Machine-learning estimates, not calculations

Li2O(111)/CuBS2(110) junction
functional: estimated r2SCAN+rVV10
work of separation: 0.32 J/m²